Machine-learning estimates, not calculations

We ran ML-HSE06 on Si_int in charge state +2 in Al2O3 [R-3c] (corundum) and found that its activation energy for migration is 2.62 eV.
We ran ML-r2SCAN on N migration by the interstitial mechanism in ZnTe [F-43m] (zinc-blende, charge +1) and found that its kinetic barrier to long-range diffusion is 0.77 eV.
We ran ML-r2SCAN on interstitial Se in the 0 charge state in AlAs [F-43m] (zinc-blende) and found that its migration barrier is 1.18 eV.
We ran ML-estimated r2SCAN on C-vacancy-assisted migration of C-site vanadium in 3C-carborundum (doubly positive) and found that its migration barrier is 5.87 eV.
When Ru on interstitial sites in charge state +1 in ZrO2 (tetragonal) is calculated with ML-predicted HSE06, the energy barrier for diffusion (excluding formation) is 2.28 eV.